Estimated by a model fitted to DFT

When CoPt(001) [P4/mmm] covered by Ir₂Si(010) [Pnma] is calculated with surrogate r2SCAN+rVV10, the work of separation W_sep is 5.37 J m⁻².
We ran surrogate r2SCAN+rVV10 on LaNi₂(100) [Fd3̄m] covered by Nb₃Pt(100) [Pm3̄n] and found that its work of separation W_sep is 4.04 J m⁻².
When TbZn(111) [Pm3̄m] covered by CoSi₂(111) [Fm3̄m] is calculated with surrogate r2SCAN+rVV10, the work of separation W_sep is 3.02 J m⁻².
When TbTe(100) [Fm3̄m] covered by Nb₂C(100) [Pnma] is calculated with surrogate r2SCAN+rVV10, the work of separation W_sep is 1.91 J m⁻².
We ran surrogate r2SCAN+rVV10 on Fm-3m Cu(110) on Pm-3m PrMg(100) and found that its work of separation W_sep is 2.4 J m⁻².
We ran surrogate r2SCAN+rVV10 on ZnSnF₆(011̄2) [R3̄] covered by TaP(001) [I4₁md] (remark: this method failed a lab check: work of separation) and found that its work of separation W_sep is 2.5 J m⁻².
When ZnSb(100) [Pbca] covered by TiRe(110) [Pm3̄m] is calculated with surrogate r2SCAN+rVV10 (remark: this method failed a lab check: work of separation), the work of separation W_sep is 2.86 J m⁻².
We ran surrogate r2SCAN+rVV10 on Cmcm SrSn(111) on P6/mmm ZrB2(10-11) and found that its work of separation W_sep is 1.67 J m⁻².
When BaSiO₃(001) [P2₁2₁2₁] covered by YPt₂(110) [Fd3̄m] is calculated with surrogate r2SCAN+rVV10 (remark: this method failed a lab check: work of separation), the work of separation W_sep is 0.92 J m⁻².
When RuAl(110) [Pm3̄m] covered by ThRh₃(100) [Pm3̄m] is calculated with surrogate r2SCAN+rVV10, the work of separation W_sep is 4.58 J m⁻².
When P21/m HfSe3(001) on P-6m2 InSe(0001) is calculated with surrogate r2SCAN+rVV10, the work of separation W_sep is 0.24 J m⁻².
When Co(101̄0) [P6₃/mmc] covered by WSi₂(110) [I4/mmm] is calculated with surrogate r2SCAN+rVV10, the work of separation W_sep is 4.5 J m⁻².
When I41/amd Sn(110) on R-3m Ca2PI(0001) is calculated with surrogate r2SCAN+rVV10 (remark: this method failed a lab check: work of separation), the work of separation W_sep is 0.4 J m⁻².
When Ca₂Ge(100) [Pnma] covered by ZnTe(111)B [F4̄3m] is calculated with surrogate r2SCAN+rVV10, the work of separation W_sep is 1.16 J m⁻².
We ran surrogate r2SCAN+rVV10 on P6222 NbSi2(10-10) on P4/nmm BiOBr(001) (remark: this method failed a lab check: work of separation) and found that its work of separation W_sep is 0.75 J m⁻².
When Ta(100) [Im3̄m] covered by Ni₃C(101̄4) [R3̄c] is calculated with surrogate r2SCAN+rVV10, the work of separation W_sep is 5.45 J m⁻².